ML-r2SCAN+rVV10 with HSE06 band edges gives a VN(100) [Fm-3m] contact to PdSe2(001) [Pbca] (remark: this method failed a lab check) a Schottky barrier height for electrons of 0.13 eV.

ML-HSE06 on a learned potential's paths gives P diffusing interstitially in Tl3P11 [Cm] (ion charge: 3, path: the easiest) a migration energy barrier of 0.71 eV.

an ML model of a dielectric-dependent hybrid+SOC predicts that SrHfO3/Y0.5Bi0.5Ga0.75Lu0.25O3 on NdScO3(001) (remark: this method failed a lab check) has a barrier height for electrons going from SrHfO3 to Y0.5Bi0.5Ga0.75Lu0.25O3 of -0.91 eV.

ML-r2SCAN+rVV10 gives amorphous Si92N8 oxide (remark: a learned potential made the glass) a gravimetric density of 2.30 g/cc.

ML-r2SCAN+rVV10 predicts that Ca2HBr2F [P-4m2] has an effective mass of holes of 2.27 m_e.

ML-r2SCAN+rVV10 with HSE06 band edges gives the BaB2Se6(001) [Cmce]/SrBi2O4(100) [C2/m] interface a barrier height for holes going from BaB2Se6 to SrBi2O4 of -0.19 eV.

ML-HSE06+SOC predicts that the In0.375Al0.125Ga0.5As0.9375P0.0625/In0.375Ga0.625As0.75Sb0.25 heterojunction grown on InP(001) (remark: this method failed a lab check) has a barrier height for electrons going from In0.375Al0.125Ga0.5As0.9375P0.0625 to In0.375Ga0.625As0.75Sb0.25 of -0.09 eV.

ML-r2SCAN+rVV10 gives Bi4CdTe7 [P-3m1] an average lattice thermal conductivity κ_L at 300 K without isotope scattering (Boltzmann transport equation, r2SCAN) of 1.10 W m-1 K-1.

ML-r2SCAN with HSE06 band edges gives a Cs interstitial in CsTa3O6(SeO3)2 [P-3m1] (under the most favorable growth conditions for the defect) (remark: further charges may be stable) a formation energy with the Fermi level at midgap of 1.29 eV.

an ML model of a learned potential gives non-crystalline Ga–Si–As–Te (8 at.% Ga, 10 at.% Si, 49 at.% As and 33 at.% Te) a specific mass of 4.82 g/cc.

ML-DFT-r2SCAN gives a neutral O-site vacancy in HfOTe [P4/nmm] (in the oxygen-rich limit) a ΔE_f of 6.10 eV.

ML-DFT-r2SCAN gives the dilute limit of Ti doping in face-centered cubic Ag a solution energy referenced to the solute's elemental chemical potential of 0.60 eV.

ML-DFT-r2SCAN gives YIn2O3F3 [P2/c] a bulk elastic modulus of 132 GPa.

ML-r2SCAN+rVV10 gives amorphous Si35La33Al32 oxynitride with 49% N (remark: a learned potential made the glass) a gravimetric density of 4.43 g/cc.

ML-DFT-r2SCAN gives the (111) surface plane of Y5Te2 [C2/c] a vacuum work function of 2.94 eV.

ML-DFT-HSE06 gives SmScS3 [Pnma] an electronic dielectric constant of 6.82.